Surrogate-model predictions for possibly hypothetical materials:

Within ML-r²SCAN, CaInO4Y(010) surface (space group Pnma) is found to have an E − E_VBM of occupied surface states of 0.64 eV.
InNb3O9(10-1) surface (space group P2_1) was studied in ML-r²SCAN, where its E − E_VBM of occupied surface states equals 0.477 eV.
Within ML-r²SCAN, AlF7Ni(001) surface (space group P2_1/c) is found to have an E − E_VBM of occupied surface states of 0.500 eV.
Within ML-r2SCAN+U, the (12-32) surface of TlOsO3 (space group R-3) is found to have an E − E_VBM of occupied surface states of 0.167 eV.